Within ML-r²SCAN with HSE06 band edges, tungsten replacing tantalum in orthorhombic LaO₉Ta₃ (Pnma) (remark: further charges may be stable) is found to have an acceptor ionization energy (1-/0) of 3.52 eV.
glassy In₀.₄₃Sb₀.₅₇ was studied in ML-r²SCAN+rVV10 (remark: a learned potential made the glass), where its formation energy E_f equals -0.01 eV/atom.
Within ML-HSE06, a (011̄2) slab of rhombohedral CoGaLa₂O₆ (R3̄) (from the bulk band edges) is found to have a valence band maximum below the vacuum level of 5.79 eV.
Within ML-r²SCAN+rVV10, a (100) slab of orthorhombic NSc₂Ti (Immm) is found to have a WF of 3.33 eV.
Within ML-r2SCAN, Ba2CdNiS4 (Pmn21) is found to have an electronic part of the relative permittivity (εel) of 5.87.
BaLa2GeN4 (Cmcm) was studied in ML-r²SCANh, where its E_f equals -1.10 eV/atom.
Within ML-r2SCAN, a (102) slab of orthorhombic NVZr (Pmmn) is found to have a specific surface energy of 2.12 J/m2.
the K₀.₅Na₀.₅NbO₃–KTa₀.₇₅Nb₀.₂₅O₃ heterointerface, (001) orientation, at the in-plane lattice constant of AgNbO₃ was studied in an ML model of a dielectric-dependent hybrid with spin–orbit coupling (remark: this method failed a lab check), where its valence band lineup (K₀.₅Na₀.₅NbO₃ measured from KTa₀.₇₅Nb₀.₂₅O₃) equals 0.16 eV.
Within ML-PBEsol, a (101̄4) slab of rhombohedral AgPdSr₃ (R32) is found to have a specific surface energy of 0.50 J/m2.
Vanadium vacancy migration in orthorhombic Au₂PdV₁₅ (Fmmm) (path: the easiest) was studied in ML-r²SCAN on a learned potential's paths, where its migration barrier Em equals 0.63 eV.
amorphous Si63Al37 oxynitride with 35% N was studied in ML-r2SCAN (remark: a learned potential made the glass), where its energy of formation equals -2.25 eV/atom.
Within ML-HSE06, glassy yttrium silicon magnesium oxynitride (Si/(Y+Si+Mg) = 0.35, Mg/(Y+Si+Mg) = 0.08, N/(N+O) = 0.2) (remark: a learned potential made the glass) is found to have an estimated energy gap including band tails of 4.33 eV.